Neural-network predictions for known or invented materials.

| Formula | Space group | Method | Result |
|---|---|---|---|
| Mg2Pt3In | Cmmm, #65 | ML-DFT-r2SCAN | reflectance at a wavelength of 650 nm 60.5 % |
| NaMgIrH6 | P4/nmm, #129 | ML-r2SCAN shifted to the HSE06 gap | birefringence value (Δn) at λ = 589 nm 0.053 |
| Cs16Te7Se | Pmmm | ML-r2SCAN+rVV10 | equivalent Debye temperature for the first phonon frequency moment 125 K |
| I4/mmm In(110) grown on Cm InGa3N4(010) [wurtzite (11-20)] | - | ML-r2SCAN+rVV10 | shortest nearest-neighbour distance across the interface 2.19 Å |
| Al10Ge9Ru5 | Pca21 | ML-DFT-r2SCAN | heat capacity per unit mass at constant volume and 298 K 0.380 J/g·K |
| SnW3S6F8 | I23, #197 | ML-r2SCAN+rVV10 shifted to the HSE06 gap | estimated offset of the absorption onset above the band gap 0.065 eV |
| Ca6CoRh | R-3 | ML-DFT-r2SCAN | resistivity × MFP, worst axis 43.3 ×10⁻¹⁶ Ω m² |
| CsLaSeS | R3m, #160 | ML-r2SCAN+rVV10 shifted to the HSE06 gap | direct absorption edge (α = 1 μm⁻¹) 3.38 eV |